However they are worded, all statements below give machine-learned estimates of the named method's results, not calculations or measurements. Some random noise has been added.

Property: interface segregation energy; system: amorphous Si0.9Ge0.1O2 on silicon(001) with one Mo atom in an interstitial position at the interface (remark: an idealized interface; a learned potential made the glass); ML-estimated r2SCAN meta-GGA value: about -1.0 eV.
For the nearest-neighbour pair of Fe substituting for W and an empty Se lattice site in monolayer tungsten diselenide (remark: all defects neutral), we find the ML-estimated HSE06 hybrid DFT pairwise binding energy to be 1.67 eV.
Method: ML-estimated HSE06 hybrid DFT; property: pairing energy (energy released on pairing) for neutral defects; structure: the Hf_i–C_i center in carbon (#227); value: 3.9 eV.
Using ML-estimated r2SCAN meta-GGA, we find that the separation energy per unit area (after relaxation, impurity kept on the side that minimizes the energy) for the interface between platinum(111) and aluminum fluoride (01-12) (rhombohedral trifluoride structure) containing C at an areal density of 11.1 nm^-2 (remark: not checked against measurements) is 0.0 J/m2.
[ML-estimated HSE06 hybrid DFT] The pair binding energy for neutral pair from neutral constituents (energy cost of separating the pair) for a substitutional Fe atom neighboring a substitutional Zn atom in α-germanium is 0.5 eV.
The ML-estimated HSE06 hybrid DFT prediction for the total binding energy of a vacant site bordered by one P and three Al in substitutional positions in diamond cubic Si (Fd-3m) (remark: all defects neutral) is 5.1 eV.
For the interfacial work of separation of the interface between copper(111) and lithium fluoride (110) (rock salt structure) containing P at an areal density of 9.9 nm^-2 (remark: this method failed a lab check: a work of adhesion's change between two substrates), ML-estimated r2SCAN+rVV10 yields 0.4 J/m2.
[ML-estimated r2SCAN+rVV10] The film-substrate work of separation (including relaxation, with the impurity remaining on the surface where it is more stable) for the zirconium(0001)/Ti-ended titanium diboride (0001) (aluminium diboride structure) stack with C impurities at 1.3e15 cm⁻² between the layers (remark: this method has passed no lab check, and failed one on pairs that react) is about 5.6 J/m2.
Method: ML-estimated r2SCAN meta-GGA; property: best-site segregation energy (interface minus semiconductor interior); structure: the YPb3/germanium(001) interface with a single Si atom replacing Ge (remark: an idealized interface); value: 0.0 eV.
